Wherever a method is named below, the value is a machine-learned estimate of what it would give, not a calculation or measurement. Some random noise has been added.

For a system consisting of the N–Sb complex (N_i–Sb_C) in 3C-SiC (F-43m, no. 216), the surrogate HSE06 hybrid DFT E_bind (neutral pair from neutral constituents, positive = bound) is 1.3 eV.
Evaluating the relaxed separation work for an overlayer of Au(111) on baddeleyite-type HfO₂(-111) with carbon at a dose of 4.6e14 cm^-2 at the buried interface (remark: not checked against measurements) with surrogate r2SCAN meta-GGA gives 0.02 J m-2.
For the complex formed by a H interstitial and a Zn interstitial (H_i–Zn_i) in diamond cubic silicon (Fd-3m), we find the surrogate HSE06 hybrid DFT binding energy Eb for neutral defects (positive means attraction) to be 0.79 eV.
[surrogate HSE06 hybrid DFT] The binding energy (isolated defects minus complex) for neutral defects for interstitial Co next to interstitial Ni in diamond cubic Si (Fd-3m) is about 0.6 eV.
Property: impurity-modified work of separation; system: CuPd(110) in contact with Mo₂N(001) across an interface containing manganese at a coverage of 0.83 ML (remark: this method has passed no lab check, and failed one on pairs that react); surrogate r2SCAN+rVV10 value: 4.5 J m-2.
System: interstitial Nb next to interstitial vanadium in 2H-WSe2 (P63/mmc); functional: surrogate HSE06 hybrid DFT; pairing energy (positive if bound) for neutral pair from neutral constituents: 3.1 eV.
For reference, the surrogate r2SCAN meta-GGA segregation energy (negative when the best interface site is more stable than a site inside the semiconductor) for an interstitial copper atom at the interface between Dy₂O₃ and SiGe(001) (remark: an idealized interface; a learned potential made the glass) is -1.1 eV.
Density functional theory with surrogate r2SCAN meta-GGA puts the interfacial work of separation for the Mg(0001)/LaB₆(111) interface after the addition of nitrogen at an areal density of 10.9 nm^-2 (remark: not checked against measurements) at 2.2 J m-2.
For one zinc atom in an interstitial position held at the AsV complex in diamond cubic Si (Fd-3m), the attachment energy (one extra neutral interstitial joining a neutral cluster, positive if bound) expected from surrogate HSE06 hybrid DFT is 4.8 eV.
The surrogate r2SCAN meta-GGA prediction for the relaxed interfacial work of separation of Mo(110) deposited over 8.5 atoms/nm² of oxygen on Ru-terminated RuSi(111) (remark: not checked against measurements) is 1.54 J m-2.
